Surrogate-model predictions

Task: estimate the ML-predicted HSE06 result for Cu interstitial migration in 3C-SiC (doubly positive).
Answer: migration barrier 1.95 eV